At the ML-r²SCAN level, ZrLa2C2 (space group P-3m1) shows a ρ(300 K) of 45.3 μΩ cm.
According to ML-r²SCAN, Mn4ZnSe8 (space group F-43m) has a mean linear CTE at 300 K of 13.3 10⁻⁶/K.